* Ti2Mn22Cr3SnSbP12 [Cmmm, #65]: ML-DFT (r2SCAN) ΔE_f -0.48 eV per atom